Estimates, from a fitted model

For each compound: ML-estimated compression modulus [GPa]; ML-estimated melting point T_m [K]; ML-estimated polycrystalline Young's modulus [GPa]; ML-estimated formation enthalpy [eV/atom]
K$_{2}$MgC$_{1.8}$N$_{0.2}$O$_{6}$, 51, 990, 66, -2.1
CeO$_{2}$P$_{2}$, 80, 1700, 116, -2.4
Rb2SeBr6, 16, 880, 19.9, -1.0
Al0.3Sb1.7Te3, 36, 810, 46.9, -0.21
PrInCu, 68, 1200, 84, -0.44
Au0.78W0.22C, 150, 1400, 151, 0.44
Zn$_{3}$CdCoO$_{6}$, 150, 1400, 123, -1.5
La$_{3}$Co$_{5}$Ni$_{2}$P$_{3}$O$_{7}$, 120, 1700, 151, -1.9
Ti$_{0.9}$Zr$_{0.1}$C, 240, 3200, 443, -1.0
As$_{0.13}$P$_{0.87}$, 28, 890, 53, -0.04
Sr$_{3}$Sc$_{2}$Si$_{2}$, 45, 1500, 67, -0.52
AlCrFeNi, 170, 1600, 192, -0.19
KBe$_{4}$Al$_{3}$O$_{9}$, 100, 1800, 168, -3.2